Estimates for ideal, clean interfaces

Crystal  Functional  Remark  Work of separation [J/m2]
cubic AcH₂ (111)/B1 MgO (100) interface  ML-r²SCAN+rVV10  this method failed a lab check: work of separation  0.39
A15 Cr₃Si (100)/cubic KBr (110) interface  ML-r²SCAN+rVV10  this method failed a lab check: work of separation  0.88
TaN (101̄0) [P6̄2m]/orthorhombic PdGe (101) interface  ML-r²SCAN+rVV10  -  2.9
monoclinic Al₂O₃ (100)/orthorhombic RuAs₂ (010) interface  ML-r²SCAN+rVV10  -  0.5
tetragonal PdHg (101)/tetragonal Mo₃B₂ (100) interface  ML-r²SCAN+rVV10  -  2.97
hexagonal NbSi₂ (101̄0)/orthorhombic HfGeTe₄ (010) interface  ML-r²SCAN+rVV10  this method failed a lab check: work of separation  1.11
rhombohedral As (0001)/trigonal GaAsO₄ (0001) interface  ML-r²SCAN+rVV10  this method failed a lab check: work of separation  0.54
hexagonal LaGa₂ (0001)/ferroelectric orthorhombic HfO₂ (100) interface  ML-r²SCAN+rVV10  this method failed a lab check: work of separation  1.8
Cd (0001) coating on TiSi₂ (111) (C54 type)  ML-r²SCAN+rVV10  this method has passed no lab check, and failed one on pairs that react  1.02
Pm-3m Pd3Sn(100) on P42/mnm IrO2(100)  ML-r²SCAN+rVV10  -  2.18
tetragonal Ba₂ZrO₄ (110)/tetragonal CdAs₂ (110) interface  ML-r²SCAN+rVV10  -  0.67
Pbam Y4C5(110) on I4/mmm In(110)  ML-r²SCAN+rVV10  -  1.41
I4/mmm In(101) on R-3m RbLuS2(0001)  ML-r²SCAN+rVV10  this method failed a lab check: work of separation  0.26
Pt3Sn(111) on CdF2(111) (fluorite structure)  ML-r²SCAN+rVV10  this method failed a lab check: a work of adhesion's change between two substrates  0.72
Fd-3m TiW(110) [bcc (110)] on Cmc21 ZrGeTe4(010)  ML-r²SCAN+rVV10  this method failed a lab check: work of separation  2.06
Be(0001) on Nb2O5(100) (B-type pentoxide structure)  ML-r²SCAN+rVV10  this method failed a lab check: a work of adhesion's change between two substrates  1.23
Pm-3n Mo3Ge(110) on Pm-3m LaCd(111)  ML-r²SCAN+rVV10  -  3.1
trigonal PtSe₂ (0001)/hexagonal Sm (0001) interface  ML-r²SCAN+rVV10  -  2.45
orthorhombic Ca₂Ge (100)/orthorhombic Na₂PtO₂ (001) interface  ML-r²SCAN+rVV10  -  1.34
I-42d MgGeAs2(110) on R3m BaTiO3(11-20)  ML-r²SCAN+rVV10  -  1.19
tetragonal TiAl₃ (001)/cubic Laves phase LuIr₂ (111) interface  ML-r²SCAN+rVV10  -  4.6
orthorhombic BiTi₈O₇ (010)/hexagonal Sc₅Ge₃ (101̄0) interface  ML-r²SCAN+rVV10  -  2.36
CoAl (110) coating on FeB-type TiB (210)  ML-r²SCAN+rVV10  this method has passed no lab check, and failed one on pairs that react  4.46
Al (001) coating on Ti-ended 211 MAX-type Ti₂SnC (0001)  ML-r²SCAN+rVV10  this method has passed no lab check, and failed one on pairs that react  3.99